These calculated values have been blurred a little, so none is exact

monoclinic ZrO2 (space group P21/c), C occupying one O site as a nearest neighbour of substitutional Mg on the Zr site by approximate HSE06 → fixed-charge binding energy for C_O(+2) + Mg_Zr(-2) → C_O–Mg_Zr(0) 2.03 eV
crystalline InGaZnO4, with Ga and Zn ordered in rows, Al at a Zn site paired with a N atom occupying an O site by approximate HSE06 (remark: Al_Zn–N_O(+5) has rearranged away from the named sites; Al_Zn–N_O(+5) may not be converged; the host may rearrange around Al_Zn–N_O(+5)) → ε(+5/+1) above the valence band maximum 1.17 eV
α-Al2O3, N_O-N_O complex by approximate HSE06 (remark: the host may rearrange around N_O–N_O(+3)) → E(+3/+2) − E_VBM 0.51 eV
zinc-blende GaAs, As vacancy in the first coordination shell of substitutional Zn on the Ga site by approximate HSE06 (remark: the host may rearrange around Zn_Ga–v_As(-2); v_As can rearrange into a lower defect) → Fermi-level-dependent binding energy at the conduction band's bottom 0.17 eV
monoclinic HfO2 (space group P21/c), nitrogen interstitial beside a niobium atom occupying a hafnium site by approximate HSE06 (remark: Nb_Hf–N_i(-3) can rearrange into a lower defect; Nb_Hf–N_i can rearrange into a lower defect) → ε(-3/-4) referenced to the valence band edge 5.49 eV
4H-SiC, single C interstitial with substitutional Sc on the Si site as its nearest neighbour by approximate HSE06 (remark: Sc_Si–C_i(+3) can rearrange into a lower defect; Sc_Si–C_i(+3) may not be converged) → +3/+1 level below the conduction band minimum 2.81 eV
α-quartz SiO2 (space group P3221), Hf on Si's site next to a vacancy of Si by approximate HSE06 (remark: the host may rearrange around Hf_Si–v_Si(-1); Hf_Si–v_Si can rearrange into a lower defect) → location of ε(0/-1) above the valence band edge 2.74 eV
β-Ga2O3 (space group C2/m), Ca at a Ga site paired with a Fe atom occupying a Ga site by approximate HSE06 → binding energy, neutral complex from neutral partners 0.47 eV
c-Si, first-neighbour pair formed by the Sn_Si substitutional defect and the Fe interstitial by approximate HSE06 → equilibrium binding energy at mid-gap 0.28 eV